Task: estimate the ML-DFT (r2SCAN) result for cubic Cu2 Sc1 (Fd-3m).
Answer: ρ(300 K) 21.2 μΩ·cm

Task: estimate the ML-r²SCAN with HSE06 band edges result for Rh2Si on top of N-terminated diamond(001) (remark: this method failed a lab check).
Answer: φ_Bn 3.22 eV

Q: What does ML-RPBE give for a (10-13)-oriented surface of trigonal Ni1 Te2 (P31m)?
A: The RPBE adsorption energy of O is 1.69 eV.

Task: estimate the ML-DFT (r2SCAN) result for crystalline Hf3MoN4 on amorphous SiO2 (remark: a learned potential made the glass).
Answer: work of adhesion W_ad for rigid separation 0.62 J/m2

Q: What does ML-hybrid DFT (HSE06) give for rhombohedral Cu9 La2 O9 Y1 (R-3)?
A: The high-frequency dielectric constant is 5.02.

Task: estimate the ML-r²SCAN with HSE06's shift result for non-crystalline La–Sr–O (29.8 at.% La, 12.8 at.% Sr and 57.4 at.% O) (remark: a learned potential made the glass; this method failed a lab check).
Answer: predicted E_g (Tauc) 4.55 eV

Q: What does ML-DFT (r2SCAN) give for Mo3Cu in contact with Al2O3 (remark: a learned potential made the glass)?
A: The work of adhesion W_ad for rigid separation is 1.78 J/m2.

Q: What does ML-hybrid DFT (HSE06) give for a vacant copper site in tetragonal Ca1 Cu2 O2 (I4_1/amd) (remark: further charges may be stable)?
A: The charge-state transition level (0/-) referenced to the VBM is 0.24 eV.

Task: estimate the ML-r²SCAN with HSE06's shift result for non-crystalline Hf–Ti–Lu–O (13.4 at.% Hf, 10.9 at.% Ti, 10.9 at.% Lu and 64.9 at.% O) (remark: a learned potential made the glass; this method failed a lab check).
Answer: predicted E_g (Tauc) 4.37 eV

Task: estimate the ML model of a dielectric-dependent hybrid with spin–orbit coupling result for KTaO3/SrZrxTi1−xO3 (x = 0.25), pseudomorphic on BaSn0.5Ge0.5O3(001) (remark: this method failed a lab check).
Answer: barrier height for electrons going from KTaO3 to SrZr0.25Ti0.75O3 0.10 eV

Task: estimate the ML-r²SCAN+rVV10 with HSE06 band edges result for TlAlF4(001) (P4/mmm) with a Co2Si(001) (Pnma) overlayer (remark: this method failed a lab check).
Answer: φ_Bn 2.23 eV

Task: estimate the ML-DFT (r2SCAN) result for rhombohedral In5 Pd4 Ru1 Sc4 Sr2 (R-3m).
Answer: ρ(300 K) 49 μΩ·cm

Task: estimate the ML-DFT (r2SCAN) result for rhombohedral As3 Mg3 Y1 (R-3).
Answer: electron effective mass 0.62 m0

Q: What does ML-r²SCAN+rVV10 give for triclinic B3H12C15O5F5 (P-1)?
A: The hole mass is 6.9 m0.

Task: estimate the ML-DFT (r2SCAN) result for a neutral vacant yttrium site in orthorhombic As1 Si1 Y1 (Pnma) (Y-rich).
Answer: E_form 4.66 eV

Task: estimate the ML-DFT-PBEsol result for the (110) surface of Hf6Sn3N4 (I-43m).
Answer: work function 3.75 eV

Q: What does ML-DFT (r2SCAN) give for the (20-1) surface of Ca6CuN (C2/m)?
A: The DFT-r2SCAN OH adsorption energy is -2.64 eV.

Task: estimate the ML-DFT (r2SCAN) result for a (20-25)-oriented surface of rhombohedral Mg2 Pt1 Sc3 (R-3m).
Answer: work function 3.29 eV

Q: What does an ML model of the study of adsorption in HSE06+D4 (starting from r²SCAN's structures) give for the (10-10) surface of HfZr2Fe9 (P3m1)?
A: The ΔE_ads(NH3) at the HSE06-D4 level is -1.28 eV.

Q: What does ML-r²SCAN+rVV10 give for orthorhombic Br1 F3 Sn2 (P2_12_12_1)?
A: The B_0 is 16.2 GPa.

Task: estimate the ML-r²SCAN+rVV10 result for orthorhombic Au4 Nb7 Pd1 Te6 W1 (Pmm2).
Answer: bare plasma frequency ω_pl 2.01 eV

Task: estimate the ML-DFT (r2SCAN) result for trigonal C6 Mn2 N6 Os1 (P-31m).
Answer: B_0 71 GPa

Task: estimate the ML-r²SCAN+rVV10 result for YScO3(100) (Pnma)/RbAu(110) (Pm-3m) (remark: this method failed a lab check).
Answer: ideal work of separation (W_sep) 0.82 J/m2

Task: estimate the ML-DFT (r2SCAN) result for a stack with a mixed oxide of germanium (75%) and aluminum (25%) between amorphous SiO2 and amorphous HfO2 (remark: a learned potential made the glass; this method failed a lab check; the HfO2 is largely crystalline).
Answer: shift in threshold voltage 0.022 V

Task: estimate the ML-DFT (r2SCAN) result for Ti3Sb on top of Cd2SeTe(001).
Answer: interfacial energy -0.11 J/m2

Q: What does ML-r²SCAN+rVV10 with HSE06 band edges give for the SnTe(110) (Fm-3m)/MoO3(100) (Pnma) heterointerface?
A: The barrier height for holes going from SnTe to MoO3 is 3.21 eV.

Q: What does ML-DFT (r2SCAN) give for orthorhombic Mg1 O6 Ta2 (Pbcn)?
A: The mean linear CTE at 300 K is 5.7 ×10⁻⁶ K⁻¹.

Task: estimate the ML-HSE06 with spin–orbit coupling result for In0.3125Al0.6875N/AlN on GaN(0001) (remark: this method failed a lab check).
Answer: barrier height for electrons going from In0.3125Al0.6875N to AlN 1.57 eV

Q: What does ML-GW (G0W0 from r²SCAN) give for rhombohedral In15 La16 O48 Sb1 (R-3)?
A: The predicted band gap E_g is 3.19 eV.

Q: What does ML-DFT (r2SCAN) give for trigonal Hf2 In3 Pd4 (P-3m1)?
A: The predicted band gap E_g is 0.00 eV.

Task: estimate the ML-r²SCAN+rVV10 result for bilayer YTe2S (remark: this method failed a lab check).
Answer: work of adhesion (W_ad) 0.390 J/m2

Task: estimate the ML-DFT (r2SCAN) result for tetragonal Ga6 Pd1 Rh1 (P4/mmm).
Answer: modulus of rigidity (G) 26.9 GPa